LiYF$_{4}$(112) (scheelite type)–Rh(001) interface / ML-r2SCAN+rVV10 with HSE06 band edges / n-SBH: 4.5 eV
TaRu2WC2 (Pmm2), (110) surface / ML-DFT (r2SCAN) / work function: 4.4 eV